Machine-learning estimates, not calculations

{"compound": "β-Ta₂N(101̄0) covered by fcc Cu(100)", "method": "ML-predicted r²SCAN+rVV10", "work of separation (WoS) [J m-2]": 3.5}
{"compound": "R-3m BaTiF6(10-10) on Fm-3m SrTe(100)", "method": "ML-predicted r²SCAN+rVV10", "work of separation (WoS) [J m-2]": 0.3}
{"compound": "Im-3m Fe(111) on Fm-3m ZrO2(110)", "method": "ML-predicted r²SCAN+rVV10", "remark": "this method failed a lab check: work of separation", "work of separation (WoS) [J m-2]": 2.1}
{"compound": "orthorhombic AlGaN₂(010) [wurtzite (10-10)] covered by hexagonal NbB₂(0001)", "method": "ML-predicted r²SCAN+rVV10", "remark": "this method failed a lab check: work of separation", "work of separation (WoS) [J m-2]": 3.2}